Learned estimates of DFT results (not first-principles results)

## SrF2 (strontium fluoride) (Fm-3m), H_i, at the chemical potential limit most favorable to the defect
ML-r2SCAN with HSE06 band edges results
remark: further charges may be stable
formation energy (EF = Eg/2): 1.65 eV

## Li2CeMgSe4 (P-4n2), Bi on Se's site, in the growth that favours it most
ML-r2SCAN with HSE06 band edges results
remark: further charges may be stable
formation energy (EF = Eg/2): 1.84 eV

## Cu2CdGeS4 (I-4), As on Ge's site, in the growth that favours it most
ML-r2SCAN with HSE06 band edges results
remark: further charges may be stable
formation energy (EF = Eg/2): 1.12 eV

## Ca3GeO5 (P4/ncc), Ge_i, at the chemical potential limit most favorable to the defect
ML-r2SCAN with HSE06 band edges results
remark: further charges may be stable
formation energy (EF = Eg/2): 3.88 eV

## Hf7TiO16 (P1), interstitial Ti, in the growth that favours it most
ML-r2SCAN with HSE06 band edges results
remark: further charges may be stable
formation energy (EF = Eg/2): -0.46 eV

## Ba3InSe4Br (I4/mcm), F_Se, at the chemical potential limit most favorable to the defect
ML-r2SCAN+rVV10 with HSE06 band edges results
remark: further charges may be stable
formation energy (EF = Eg/2): 1.25 eV

## CaMg2Bi2 (P-3m1), interstitial Li, in the growth that favours it most
ML-r2SCAN+rVV10 with HSE06 band edges results
remark: further charges may be stable
formation energy (EF = Eg/2): 0.42 eV

## SrB2S4 (P2_1/c), Al_B, at the chemical potential limit most favorable to the defect
ML-r2SCAN with HSE06 band edges results
remark: further charges may be stable
formation energy (EF = Eg/2): 0.33 eV